Machine-learning estimates, not calculations

ML-HSE06 predicts that a nickel interstitial defect adjacent to an iron-for-gallium substitution in gallium mononitride has an E_bind (Fe_{Ga}× + Ni_{i}• -> (Fe_{Ga}–Ni_{i})•, positive if bound) of 0.48 eV. surrogate HSE06 gives an iron interstitial defect adjacent to a tellurium-for-oxygen substitution in monoclinic hafnium(IV) oxide (P21/c) an E_bind (Te_{O}× + Fe_{i}′ -> (Te_{O}–Fe_{i})′, positive if bound) of 0.78 eV. ML-estimated HSE06 predicts that Ti on Si's site next to interstitial Li in beta-Si3N4 (P63/m) has an E_bind (Fermi energy at the valence band edge, positive if bound) of 0.18 eV. ML-HSE06 predicts that a cobalt interstitial defect adjacent to arsenic on a lattice site in elemental silicon has an E_bind (neutral defects, positive if bound) of 0.22 eV. ML-HSE06 gives Ag on Al's site next to Si on Al's site in alpha-Al2O3 (R-3c) an E_bind (Ag_{Al}′ + Si_{Al}• -> (Ag_{Al}–Si_{Al})×, positive if bound) of 0.75 eV. ML-estimated HSE06 predicts that a lithium-for-zirconium substitution adjacent to a lithium-for-zirconium substitution in baddeleyite (zirconium(IV) oxide) has an E_bind (neutral defects, positive if bound) of 1.36 eV. ML-estimated HSE06 predicts that a nitrogen-for-oxygen substitution adjacent to an iodine-for-oxygen substitution in cubic scandium sesquioxide has an E_bind (I_{O}• + N_{O}•• -> (I_{O}–N_{O})•••, positive if bound) of 0.41 eV. ML-predicted HSE06 gives a tellurium-for-oxygen substitution adjacent to a fluorine-for-oxygen substitution in hafnium zirconate (Pc) (long-range-ordered alloy) an E_bind (F_{O}• + Te_{O}•••• -> (F_{O}–Te_{O})•••••, positive if bound) of -0.22 eV. estimated HSE06 predicts that the oxygen vacancy adjacent to a phosphorus-for-zinc substitution in zinc monoxide has an E_bind (P_{Zn}••• + V_{O}•• -> (P_{Zn}–V_{O})•••••, positive if bound) of -2.07 eV. ML-HSE06 predicts that a manganese interstitial defect adjacent to a chlorine-for-carbon substitution in 4H-carborundum (P63mc) has an E_bind (Cl_{C}• + Mn_{i}× -> (Cl_{C}–Mn_{i})•, positive if bound) of 1.24 eV. ML-predicted HSE06 predicts that a sulfur-for-oxygen substitution adjacent to a barium-for-silicon substitution in alpha-quartz silicon(IV) oxide has an E_bind (neutral defects, positive if bound) of 3.59 eV. ML-estimated HSE06 predicts that C on O's site next to Cu on Mg's site in MgO (Fm-3m) has an E_bind (C_{O}•• + Cu_{Mg}× -> (C_{O}–Cu_{Mg})••, positive if bound) of 1.88 eV. surrogate HSE06 gives a potassium interstitial defect adjacent to a cobalt interstitial defect in indium gallium zinc oxide (P2/m) (long-range-ordered alloy) an E_bind (Fermi energy at the conduction band edge, positive if bound) of -0.23 eV.